Compound  Space group  Functional  Spin-orbit-corrected cohesive energy E_coh [eV per atom]
Bi3AuSe5  C2/m  ML-r2SCAN+rVV10  2.77
orthorhombic BiNb6Te2Se6  Pmn21  ML-r²SCAN  4.71
orthorhombic Ir2HfLa  Cmcm  ML-r²SCAN  6.54
orthorhombic Zn2Ge3Pt24Au4  Cmmm  ML-r²SCAN  4.77
trigonal Sc2In2SbPdPt2  P3m1  ML-r²SCAN  4.60
orthorhombic RhPtNb  Cmcm  ML-r²SCAN  6.23
rhombohedral ZnV6  R-3  ML-r²SCAN  4.14
orthorhombic Mg7Si2B10  Pmn21  ML-r²SCAN  4.50